Estimates, from a fitted model

# ML-estimated band gap energy [eV]; ML-estimated compression modulus [GPa]; ML-estimated heat of formation [eV per atom]
Sm2Be2SnO7: 4.8, 166, -3.17
Ba1.88Ca0.12CdAs2: 1.0, 40.8, -1.05
Lu2Mo0.08S0.92O2: 3.8, 135, -3.50
Cu4Ag2GeSb2S10: 1.3, 57, -0.27
KSnP: 1.1, 33.2, -0.46
Ce0.63Er0.37O1.9: 3.2, 186, -3.83
tristrontium diantimonide (Sr3Sb2): 1.2, 34.6, -1.14
Cd0.5Zn0.45S0.55Se0.5 (space group P63mc): 2.4, 62, -0.83
Tb3Si2O8Br: 6.0, 131, -3.51
LaAsS: 0.9, 83, -1.81
Pb0.95Sr0.05PS3: 2.6, 34.1, -0.52
LiSmTe2 (space group R-3m): 1.6, 33.2, -1.48
SmPtSb: 0.20, 114, -1.29
Mg0.9Mn0.1SiN2: 4.3, 183, -1.38
CaBr0.85Cl0.15I: 5.8, 16.0, -2.12
AgBe2InTe4 (space group I-42m): 1.6, 48.1, -0.34
Cs0.97Li0.03F (space group Fm-3m): 9.7, 24.2, -2.88
Al11Si13.68I5.32: 1.4, 47.4, -0.25
Sb1.6P0.4SeS2: 1.6, 25.0, -0.26
NaTcO4·3H2O: 3.7, 22.9, -1.23
Sn0.63Co0.37O2 (space group P42/mnm): 1.6, 187, -1.60
Ga2GeCa0.02Pb0.98Se6: 2.0, 33.3, -0.58
PrBiO3: 2.7, 87, -2.48
ClCSeN: 2.9, 11.0, 0.24